Compound & Space group & Case & Theory & Remark & Result \\
\hline
Co2N2Y & I4/mmm & - & ML-DFT (r2SCAN) & - & ωp 3.29 eV \\
Li3S4U & I4/mmm & interstitial U & ML-hybrid DFT (HSE06) & further charges may be stable & transition level ε(0/+1) measured from the VBM 2.02 eV \\
a-(In2O3)0.423(SnO2)0.54(Al2O3)0.036 & - & - & ML-DFT (r2SCAN) & a learned potential made the glass & static dielectric constant ε0 15.4 \\
Al2Ca4O11Si2 & C2 & Al-site Mg & ML-hybrid DFT (HSE06) & further charges may be stable & acceptor ionization energy (-1/0) 0.74 eV \\
Ir(001) on a SrF2(110) (fluorite structure) substrate & - & - & ML-r²SCAN+rVV10 with HSE06 band edges & - & Ec − EF at the interface 4.50 eV \\
Pm-3m ScPd3(111) on P-3m1 BaMg2P2(0001) & - & - & ML-r²SCAN+rVV10 with HSE06 band edges & this method failed a lab check & Ec − EF at the interface 0.37 eV \\
MgS0.3125Se0.6875/Al0.6875Ga0.3125As0.375Sb0.625 on InP(001) & - & - & ML-HSE06+SOC & this method failed a lab check & hole barrier from MgS0.3125Se0.6875 into Al0.6875Ga0.3125As0.375Sb0.625 -2.28 eV \\
Lu2Se4Zn(10-11) surface & P-3m1 & - & ML-r²SCAN+rVV10 & - & γ_surf 0.64 J/m2 \\
PtSn4 on a diamond(111) substrate & - & - & ML-DFT (r2SCAN) & - & γ_int 3.59 J/m2 \\
GaAs0.3125Sb0.6875/Zn0.375Cd0.25Mg0.375Se on GaSb(110) & - & - & ML-HSE06+SOC & this method failed a lab check & electron barrier from GaAs0.3125Sb0.6875 into Zn0.375Cd0.25Mg0.375Se 0.09 eV \\
RbI3 (rubidium triiodide) & Pnma & interstitial H atom & ML-r²SCAN+rVV10 with HSE06 band edges & further charges may be stable & acceptor ionization energy (-1/0) 1.29 eV \\
B5F3O7Pb & Cmc21 & T/K = 300 & ML-DFT (r2SCAN) & - & κ_lat without phonon-isotope scattering 1.39 W/(m K) \\